Estimates for ideal, clean interfaces

compound; functional; work of separation [J/m²]
LiCl(100) (Fm-3m)/InSe(0001) (P63/mmc) stack; ML-estimated r2SCAN+rVV10; 0.23